Estimated by a model fitted to DFT

When Ta interstitial in the +2 charge state in ZnSe in F-43m (zinc-blende) is calculated with surrogate r2SCAN, the hopping barrier for long-range diffusion is 1.25 eV.

We ran surrogate HSE06 on diffusing Ti interstitials [+1] in SiC in F-43m (3C) and found that its migration barrier is 2.37 eV.

When Sn migration by the vacancy mechanism in MgO in Fm-3m (rock-salt, on Mg's site, paired with a vacancy of Mg, charge -2) is calculated with estimated r2SCAN, the migration barrier is 2.36 eV.

When Mn on interstitial sites with charge +2 in Cu2O in Pn-3m (cuprite) is calculated with surrogate r2SCAN, the kinetic barrier to long-range diffusion is 0.53 eV.

When Br in interstitial configuration, q = +1 in SnO in P4/nmm (tetragonal) is calculated with ML-predicted r2SCAN, the migration enthalpy is 0.79 eV.

When substitutional Sn on the Ge sublattice diffusing with a Ge vacancy carrying total charge +1 in Ge (diamond-cubic) is calculated with ML-estimated r2SCAN, the migration barrier is 1.14 eV.

When B interstitial in charge state +1 in GeO2 (rutile) is calculated with ML-predicted r2SCAN, the migration barrier is 1.3 eV.

We ran surrogate r2SCAN on Y atom at an interstitial site with charge +3 in CdTe in F-43m (zinc-blende) and found that its energy barrier for diffusion (excluding formation) is 1 eV.

When Ni on interstitial sites carrying total charge 0 in tetragonal ZrO2 is calculated with ML-r2SCAN, the diffusion barrier is 1.19 eV.

We ran estimated HSE06 on Al migration by the interstitial mechanism in SiGe in F-43m (ordered zinc-blende, charge 0) and found that its migration barrier is 1.45 eV.

We ran ML-estimated r2SCAN on tungsten migration by the interstitial mechanism in ZnS in F-43m (zinc-blende, charge +1) and found that its energy barrier for diffusion (excluding formation) is 1.02 eV.

When Ca_int [+2] in bulk 2H-WS2 is calculated with ML-estimated r2SCAN, the kinetic barrier to long-range diffusion is 1.44 eV.

When Se substituting N and migrating via a N vacancy in the 0 charge state in AlN in P63mc (wurtzite) is calculated with estimated HSE06, the rate-limiting migration barrier is 5.12 eV.

When F migration by the interstitial mechanism in Ta in Im-3m (bcc) is calculated with estimated r2SCAN, the migration enthalpy is 0.62 eV.

We ran ML-predicted r2SCAN on the Ru_Si-V_Si pair in TiSi2 (C54) and found that its kinetic barrier to long-range diffusion is 1.43 eV.

When W-site Ge with an adjacent W vacancy in bcc W is calculated with ML-estimated r2SCAN, the migration enthalpy is 2.19 eV.

We ran ML-estimated HSE06 on interstitial Co, q = 0 in CaF2 in Fm-3m (fluorite-type) and found that its migration barrier is 1.09 eV.

We ran estimated HSE06 on N atom at an interstitial site carrying total charge +2 in rutile SnO2 and found that its activation energy for migration is 1.3 eV.

We ran ML-estimated HSE06 on interstitially diffusing He, q = 0 in InP in F-43m (zinc-blende) and found that its long-range migration barrier is 0.86 eV.

We ran surrogate r2SCAN on Ag migration by the interstitial mechanism in HfO2 in Pca21 (polar orthorhombic, charge +2) and found that its energy barrier for diffusion (excluding formation) is 1.66 eV.

We ran ML-HSE06 on migration of interstitial H in TiO2 in I41/amd (anatase, charge -1) and found that its migration barrier is 0.68 eV.

We ran ML-estimated r2SCAN on interstitial Se atoms, q = 0 in Si3N4 (β-phase) and found that its migration energy is 0.31 eV.

We ran estimated r2SCAN on In_int [+1] in LiTaO3 in R3c (rhombohedral) and found that its migration barrier is 1.27 eV.

We ran ML-r2SCAN on interstitially diffusing Zr carrying total charge +4 in Sc2O3 (bixbyite) and found that its migration barrier is 2.32 eV.